amorphous Hf74Ag26 oxide was studied in ML-r²SCAN+rVV10 (remark: a learned potential made the glass), where its density ρ equals 9.4 g cm⁻³.
Within ML-r²SCAN+rVV10, a-SiBAlOx (Si:B:Al = 90:6:4) (remark: a learned potential made the glass) is found to have a density ρ of 2.2 g cm⁻³.
Within ML-r²SCAN+rVV10, a-InSnAlOx (In:Sn:Al = 48:41:11) (remark: a learned potential made the glass) is found to have a density ρ of 6.5 g cm⁻³.
Within ML-r²SCAN+rVV10, amorphous Si70Hf21P9 oxynitride with 83% N (remark: a learned potential made the glass) is found to have a density ρ of 4.6 g cm⁻³.
amorphous Si51Ni34Al10Zr5 oxide was studied in ML-r²SCAN+rVV10 (remark: a learned potential made the glass), where its density ρ equals 3.2 g cm⁻³.
Within ML-r²SCAN+rVV10, a-ZrNbTaGeOx (Zr:Nb:Ta:Ge = 32:29:22:17) (remark: a learned potential made the glass) is found to have a density ρ of 5.4 g cm⁻³.
a-Si-Sc-O-N (cation ratio Si:Sc = 95:5, N/(N+O) = 0.37) was studied in ML-r²SCAN+rVV10 (remark: a learned potential made the glass), where its density ρ equals 2.7 g cm⁻³.
amorphous Al64Sn36 oxynitride with 46% N was studied in ML-r²SCAN+rVV10 (remark: a learned potential made the glass), where its density ρ equals 4.7 g cm⁻³.
amorphous La63Ca18Hf10Y9 oxynitride with 54% N was studied in ML-r²SCAN+rVV10 (remark: a learned potential made the glass), where its density ρ equals 5.9 g cm⁻³.
a-TaLaHfOx (Ta:La:Hf = 53:25:22) was studied in ML-r²SCAN+rVV10 (remark: a learned potential made the glass), where its density ρ equals 7.8 g cm⁻³.
a-NbGeOx (Nb:Ge = 67:33) was studied in ML-r²SCAN+rVV10 (remark: a learned potential made the glass), where its density ρ equals 4.0 g cm⁻³.
Within ML-r²SCAN+rVV10, a-Zr–Ge–Se–S (2 at.% Zr, 10 at.% Ge, 66 at.% Se and 22 at.% S) (remark: a learned potential made the glass) is found to have a density ρ of 3.8 g cm⁻³.
amorphous B70Li21Si9 oxide was studied in ML-r²SCAN+rVV10 (remark: a learned potential made the glass), where its density ρ equals 2.1 g cm⁻³.
a-YSiOx (Y:Si = 69:31) was studied in ML-r²SCAN+rVV10 (remark: a learned potential made the glass), where its density ρ equals 4.5 g cm⁻³.
amorphous Co82B16Ta2 was studied in ML-DFT-r2SCAN (remark: a learned potential made the glass), where its density ρ equals 8.8 g cm⁻³.
a-Hf-La-O-N (cation ratio Hf:La = 61:39, N/(N+O) = 0.28) was studied in ML-r²SCAN+rVV10 (remark: a learned potential made the glass), where its density ρ equals 8.2 g cm⁻³.
a-ZrMgSiHfOx (Zr:Mg:Si:Hf = 36:26:22:16) was studied in ML-r²SCAN+rVV10 (remark: a learned potential made the glass), where its density ρ equals 5.0 g cm⁻³.
Within ML-DFT-r2SCAN, amorphous Co75Ta15B10 (remark: a learned potential made the glass) is found to have a density ρ of 10.6 g cm⁻³.
Within ML-r²SCAN+rVV10, amorphous Si63N30B7 oxynitride with 45% N (remark: a learned potential made the glass) is found to have a density ρ of 3.1 g cm⁻³.
Within ML-r²SCAN+rVV10, a-TaBiOx (Ta:Bi = 97:3) (remark: a learned potential made the glass) is found to have a density ρ of 7.5 g cm⁻³.
Within ML-r²SCAN+rVV10, a-As–S (23 at.% As and 77 at.% S) (remark: a learned potential made the glass) is found to have a density ρ of 2.6 g cm⁻³.
Within ML-r²SCAN+rVV10, a-P–Te–Se (39 at.% P, 45 at.% Te and 16 at.% Se) (remark: a learned potential made the glass) is found to have a density ρ of 4.6 g cm⁻³.
amorphous tellurium germanium oxide (Ge/(Te+Ge) = 0.33) was studied in ML-r²SCAN+rVV10 (remark: a learned potential made the glass), where its density ρ equals 5.2 g cm⁻³.
Within ML-r²SCAN+rVV10, a-GaInZrZnOx (Ga:In:Zr:Zn = 39:29:21:11) (remark: a learned potential made the glass) is found to have a density ρ of 5.8 g cm⁻³.